# Estimates from a network trained on simulations for real and hypothetical materials (not calculations)

Calculations on the point defect Mg$_\text{Cu}$ in GaInCu$_{2}$S$_{4}$ (I$\bar{4}$) with ML-DFT-HSE06 (remark: further charges may be stable) yield a donor level (+1/0) above E$_{v}$ of 1.6 eV.